Machine-learning estimates, not calculations

P6/mmm YbSi2(10-11) on Pm-3m HoHg(110) by estimated r2SCAN+rVV10 => W_sep 1.96 J/m2
Pmmn TaNi3(010) on F-43m ZnTe(110) by estimated r2SCAN+rVV10 (remark: this method failed a lab check: work of separation) => W_sep 2.23 J/m2
Pmmn TaNi3(010) on Fm-3m Li2Se(111) by estimated r2SCAN+rVV10 (remark: this method failed a lab check: work of separation) => W_sep 1.34 J/m2
P6_3/mcm Zr5Si3(10-10) on P4/mmm CoPt(100) by estimated r2SCAN+rVV10 => W_sep 4.67 J/m2
Fm-3m NdTe(100) on Pm-3m FeNi3(100) by estimated r2SCAN+rVV10 => W_sep 2.41 J/m2
Cmcm ScSi(111) on Cmcm SnSe(010) by estimated r2SCAN+rVV10 (remark: this method failed a lab check: work of separation) => W_sep 0.91 J/m2
Fm-3m Rh2P(110) on P31c Si3N4(10-10) by estimated r2SCAN+rVV10 (remark: this method failed a lab check: work of separation) => W_sep 2.04 J/m2
I41/a SrMoO4(001) on I-42m Cu2ZnGeS4(001) by estimated r2SCAN+rVV10 => W_sep 0.59 J/m2
Nb(110)/fluorite-type BaF2(111) stack by estimated r2SCAN+rVV10 (remark: this method failed a lab check: a work of adhesion's change between two substrates) => W_sep 0.71 J/m2
R-3m Bi4Se3(0001) on Pnma TiB(001) by estimated r2SCAN+rVV10 => W_sep 2.39 J/m2
R-3c LaCuO3(10-14) on P4/mmm CoPt(001) by estimated r2SCAN+rVV10 => W_sep 3.31 J/m2
I4/mmm Pa(101) on F-43m CdS(110) by estimated r2SCAN+rVV10 (remark: this method failed a lab check: work of separation) => W_sep 2.37 J/m2